At the ML-r2SCAN+U and HSE06 level, Sr2Ni3O8 (P-1) shows a low-frequency dielectric constant of 11.1.
At the ML-r2SCAN with HSE06 band edges level, a H$_{\mathrm{i}}$ center in ruthenium tetraphosphide (P$\bar{1}$) (optimal growth conditions for forming the defect) (remark: further charges may be stable) shows a formation energy with the Fermi level at midgap of 1.62 eV.
At the ML-r2SCAN level, the (001) surface of Na3Sc2H7 (I4/mmm) shows a WF of 2.13 eV.
According to ML-HSE06, an As$_{\mathrm{S}}$ center in Ge1 Mg2 S4 (Fd$\bar{3}$m) (remark: further charges may be stable) has an acceptor level (-/0) above E$_{v}$ of 1.44 eV.